These calculated values have been blurred a little, so none is exact

We ran approximate HSE06 on a N_P center in cubic GaP (remark: at or just beyond a band edge in HSE06) and found that its (0/−) defect level above the top of the valence band is 2.39 eV.
When the (Cl_Se + Re_W) complex in 2H-WSe2 is calculated with approximate HSE06 (remark: the donor level of Re_W is probably too deep), the complex binding energy ((Cl_Se–Re_W)× formed from Cl_Se× + Re_W×, positive if bound) is 0.65 eV.
We ran approximate HSE06 on La on Ca's site next to a vacancy of Ca in CaF2 (Fm-3m) and found that its complex binding energy ((La_Ca–Vac_Ca)′ formed from La_Ca• + Vac_Ca′′, positive if bound) is 1.06 eV.
We ran approximate HSE06 on the (Sr_Hf + Li_i) complex in baddeleyite-type HfO2 (remark: the host may rearrange around Sr_Hf–Li_i(+1); the host may rearrange around Sr_Hf(0)) and found that its complex binding energy ((Sr_Hf–Li_i)• formed from Sr_Hf× + Li_i•, positive if bound) is 0.11 eV.
When the (Mg_In + Si_In) complex in cubic InP (F-43m, no. 216) is calculated with approximate HSE06, the complex binding energy (neutral defects, positive if bound) is 1.93 eV.
When the (Al_Sn + Ga_Sn) complex in rutile SnO2 (P42/mnm, no. 136) is calculated with approximate HSE06 (remark: the host may rearrange around Al_Sn–Ga_Sn(+1); a lower state of Al_Sn–Ga_Sn(+1) may be missing), the (+/−) defect level below the bottom of the conduction band is 2.23 eV.
We ran approximate r2SCAN on vacancy-mediated Si diffusion on the Ga sublattice in zinc-blende GaSb (q = -2) and found that its 3D migration energy barrier Em is 1.56 eV.
We ran approximate HSE06 on the (Zn_Ga + Vac_As) complex in zinc-blende GaAs (F-43m, no. 216) and found that its (2+/0) defect level above the top of the valence band is 0.57 eV.
We ran approximate HSE06 on the (La_Hf + Y_Hf) complex in HfSiO4 (I41/amd, no. 141) (remark: a lower state of La_Hf–Y_Hf(+1) may be missing) and found that its complex binding energy ((La_Hf–Y_Hf)• formed from La_Hf• + Y_Hf×, positive if bound) is -0.18 eV.
When the (Li_Mg + Vac_O) complex in periclase (MgO) is calculated with approximate HSE06, the complex binding energy ((Li_Mg–Vac_O)′ formed from Li_Mg′ + Vac_O×, positive if bound) is -0.18 eV.
When the (Vac_Te + Vac_Te) complex in zinc-blende ZnTe is calculated with approximate HSE06 (remark: v_Te–v_Te can rearrange into a lower defect; v_Te can rearrange into a lower defect), the complex binding energy (Fermi level in the middle of the gap, positive if bound) is 0.27 eV.
We ran approximate HSE06 on the (C_N + Si_B) complex in BN (F-43m, no. 216) and found that its (+/0) defect level above the top of the valence band is -0.04 eV.
When the (P_Si + Vac_Si) complex in α-quartz SiO2 (P3221, no. 154) is calculated with approximate HSE06 (remark: P_Si–v_Si(-1) has rearranged away from the named sites; the host may rearrange around P_Si–v_Si(-1)), the (0/−) defect level above the top of the valence band is 2.49 eV.
When the (Zn_Ga + Vac_O) complex in β-Ga2O3 (C2/m, no. 12) is calculated with approximate HSE06, the complex binding energy ((Zn_Ga–Vac_O)• formed from Zn_Ga′ + Vac_O••, positive if bound) is 1.33 eV.
When the (F_i + F_i) complex in cubic In2O3 is calculated with approximate HSE06 (remark: F_i–F_i can rearrange into a lower defect; F_i can rearrange into a lower defect), the complex binding energy ((F_i–F_i)′′ formed from F_i′ + F_i′, positive if bound) is -0.08 eV.
When the (Si_Al + Y_Al) complex in wurtzite AlN is calculated with approximate HSE06, the complex binding energy (neutral defects, positive if bound) is 0.88 eV.
We ran approximate HSE06 on the (Ca_Zr + Sr_Zr) complex in baddeleyite (ZrO2) (remark: the host may rearrange around Ca_Zr–Sr_Zr(-2); the host may rearrange around Sr_Zr(0)) and found that its complex binding energy ((Ca_Zr–Sr_Zr)′′ formed from Ca_Zr′′ + Sr_Zr×, positive if bound) is 1.11 eV.
We ran approximate HSE06 on the (F_O + La_Hf) complex in ZrHfO4 (Pc, no. 7) (an ordered alloy) and found that its complex binding energy (Fermi level at the conduction band minimum, positive if bound) is 0.47 eV.
When C on Al's site next to Zn on Al's site in alpha-Al2O3 (R-3c) is calculated with approximate HSE06, the complex binding energy (neutral defects, positive if bound) is 4.91 eV.
We ran approximate HSE06 on the (Al_Ge + N_O) complex in alpha-quartz GeO2 and found that its (−/2−) defect level above the top of the valence band is 4.22 eV.
We ran approximate HSE06 on the (Vac_Si + H_i) complex in Si2N2O (Cmc21, no. 36) (remark: the host may rearrange around v_Si–H_i(+1); the host may rearrange around v_Si–H_i(-1)) and found that its (+/−) defect level above the top of the valence band is 2.32 eV.
We ran approximate HSE06 on Si on C's site next to a vacancy of C in C (Fd-3m) and found that its complex binding energy ((Si_C–Vac_C)′′ formed from Si_C× + Vac_C′′, positive if bound) is 8.24 eV.
We ran approximate HSE06 on the (Be_Ga + Vac_Ga) complex in hexagonal GaN (remark: Be_Ga–v_Ga(+2) can rearrange into a lower defect; the host may rearrange around Be_Ga–v_Ga(+2); Be_Ga–v_Ga can rearrange into a lower defect) and found that its complex binding energy ((Be_Ga–Vac_Ga)•• formed from Be_Ga× + Vac_Ga• + h⁺, positive if bound) is 1.39 eV.
When the (Bi_Si + S_Si) complex in diamond cubic Si (Fd-3m, no. 227) is calculated with approximate HSE06, the (+/0) defect level above the top of the valence band is 1.17 eV.
We ran approximate HSE06 on the (Vac_Ge + Vac_Si) complex in zinc-blende SiGe (an ordered alloy) (remark: v_Ge–v_Si(0) can rearrange into a lower defect; v_Ge–v_Si can rearrange into a lower defect; v_Ge(0) can rearrange into a lower defect) and found that its complex binding energy ((Vac_Ge–Vac_Si)× formed from Vac_Ge× + Vac_Si×, positive if bound) is 2.26 eV.
When the (Al_La + O_i) complex in A-type La2O3 is calculated with approximate HSE06, the (0/2−) defect level above the top of the valence band is 2.35 eV.
We ran approximate HSE06 on the (Vac_Si + F_i) complex in 4H-SiC (P63mc, no. 186) (remark: v_Si–F_i can rearrange into a lower defect) and found that its (2−/3−) defect level above the top of the valence band is 2.89 eV.
When interstitial Au (Au_i) diffusion in anatase TiO2 (q = +3) is calculated with approximate r2SCAN, the 3D migration energy barrier Em is 2.11 eV.
When interstitial Ga (Ga_i) diffusion in zinc-blende AlAs (q = +1) is calculated with approximate r2SCAN, the 3D migration energy barrier Em is 1.17 eV.
When the (F_O + F_O) complex in tetragonal TiSrO3 is calculated with approximate HSE06 (remark: sensitive to the host's soft mode; the perfect host can distort, which the reference lacks), the complex binding energy ((F_O–F_O)•• formed from F_O• + F_O•, positive if bound) is -0.18 eV.
We ran approximate HSE06 on vacancy-mediated Sc diffusion on the Zn sublattice in zinc-blende ZnSe (q = -1) and found that its 3D migration energy barrier Em is 0.96 eV.
We ran approximate HSE06 on Li on Zn's site next to Zn on Ga's site in InGaZnO4 (P2/m) (an ordered alloy) and found that its complex binding energy (neutral defects, positive if bound) is -0.11 eV.